crystal	theory	remark	n-type Schottky barrier height [eV]
Pmmn CuTe(001) on Fm-3m Li2Te(111)	ML-r²SCAN+rVV10 with HSE06 band edges	this method failed a lab check	2.9
P63/mmc Re(10-11) on Pnma PbCl2(001)	ML-r²SCAN+rVV10 with HSE06 band edges	this method failed a lab check	1.1
chalcopyrite MgGeP₂(110) contacted by B1 NdTe(100)	ML-r²SCAN+rVV10 with HSE06 band edges	this method failed a lab check; 4f levels left out	0.8
trigonal CaZn₂As₂(0001) contacted by 413 MAX phase AlTi₄N₃(0001)	ML-r²SCAN+rVV10 with HSE06 band edges	this method failed a lab check	0.4
α-GaF₃(11-20) contacted by cubic VN(100), coincidence cell 3	ML-r²SCAN+rVV10 with HSE06 band edges	this method failed a lab check	1.0
Fm-3m Ca(111) on P-4m2 InGaP2(100) [zincblende (110)]	ML-r²SCAN+rVV10 with HSE06 band edges	this method failed a lab check	0.7
trigonal Ge₂Sb₂Te₅(0001) contacted by orthorhombic HfSi(001)	ML-r²SCAN+rVV10 with HSE06 band edges	this method failed a lab check	0.0
tetragonal HgCdTe₂(100) [zincblende (110)] contacted by tetragonal Ta₅Si₃(110)	ML-r²SCAN+rVV10 with HSE06 band edges	this method failed a lab check	-0.4